Estimates for ideal, clean interfaces

Crystal; Method; Remark; Result
film of orthorhombic Pd7Se4 (010) on tetragonal CaZnF4 (001); estimated r²SCAN+rVV10; this method failed a lab check: work of separation; work of separation (WoS) 0.42 J m⁻²
zinc (0001)/PdCoO2 (01−12) stack; estimated r²SCAN+rVV10; this method has passed no lab check, and failed one on pairs that react; interfacial cleavage energy 1.41 J m⁻²
film of rhombohedral aluminum fluoride (10-14) on cubic potassium telluride (110); estimated r²SCAN+rVV10; -; work of separation (WoS) 0.55 J m⁻²
P63/mmc Pt2B(0001) on F-43m CdSe(100); estimated r²SCAN+rVV10; this method failed a lab check: work of separation; work of separation (WoS) 1.85 J m⁻²
film of cubic tantalum (100) on cubic lutetium titanate (100); estimated r²SCAN+rVV10; this method failed a lab check: work of separation; work of separation (WoS) 1.76 J m⁻²
film of cubic trinickel silicide (110) on hexagonal SrPd5 (11-21); estimated r²SCAN+rVV10; -; work of separation (WoS) 3.37 J m⁻²
film of tetragonal TaNi2 (112) on hexagonal Pm (0001); estimated r²SCAN+rVV10; -; work of separation (WoS) 3.67 J m⁻²
film of hexagonal manganese antimonide (10-10) on cubic cobalt aluminide (110); estimated r²SCAN+rVV10; -; work of separation (WoS) 2.57 J m⁻²
film of cubic magnesium oxide (100) on cubic ScNiBi (110); estimated r²SCAN+rVV10; -; work of separation (WoS) 0.75 J m⁻²
film of hexagonal Y5Ge3 (10-10) on tetragonal Hf3Si2 (110); estimated r²SCAN+rVV10; -; work of separation (WoS) 3.16 J m⁻²
CuAu (101)/lanthanum oxychloride (001) stack; estimated r²SCAN+rVV10; this method failed a lab check: a work of adhesion's change between two substrates; interfacial cleavage energy 0.46 J m⁻²
film of cubic lithium sulfide (111) on rhombohedral NaHoS2 (0001); estimated r²SCAN+rVV10; -; work of separation (WoS) 0.69 J m⁻²
film of cubic CoGa (110) on tetragonal barium ditelluride (112); estimated r²SCAN+rVV10; this method failed a lab check: work of separation; work of separation (WoS) 1.13 J m⁻²
P63/mmc TiSe(10-10) on Pm-3m LiTl(100); estimated r²SCAN+rVV10; -; work of separation (WoS) 0.95 J m⁻²
film of cubic dirhodium phosphide (110) on tetragonal ditantalum boride (001); estimated r²SCAN+rVV10; -; work of separation (WoS) 4.49 J m⁻²
film of cubic VIr3 (110) on rhombohedral calcium cyanamide (01-12); estimated r²SCAN+rVV10; this method failed a lab check: work of separation; work of separation (WoS) 1.71 J m⁻²
film of cubic VRh3 (110) on orthorhombic sodium magnesium fluoride (001); estimated r²SCAN+rVV10; this method failed a lab check: work of separation; work of separation (WoS) 1.29 J m⁻²
film of orthorhombic palladium monogermanide (101) on rhombohedral titanium(III) oxide (0001); estimated r²SCAN+rVV10; -; work of separation (WoS) 2.04 J m⁻²
gallium (010)/WC-terminated ditungsten carbide (110) stack; estimated r²SCAN+rVV10; this method has passed no lab check, and failed one on pairs that react; interfacial cleavage energy 2.96 J m⁻²
film of cubic TiRe (111) on trigonal Ni2In3 (01-11); estimated r²SCAN+rVV10; -; work of separation (WoS) 3.36 J m⁻²
film of orthorhombic Ru4Si3 (001) on orthorhombic iron monoboride (210); estimated r²SCAN+rVV10; -; work of separation (WoS) 3.71 J m⁻²
cerium (111)/baddeleyite-structured hafnium oxide (−111) stack; estimated r²SCAN+rVV10; this method failed a lab check: a work of adhesion's change between two substrates; interfacial cleavage energy 1.91 J m⁻²
film of trigonal ditantalum nitride (10-10) on cubic MgCu2 (110); estimated r²SCAN+rVV10; -; work of separation (WoS) 3.36 J m⁻²
film of hexagonal holmium (0001) on tetragonal TiGa3 (101); estimated r²SCAN+rVV10; -; work of separation (WoS) 3.18 J m⁻²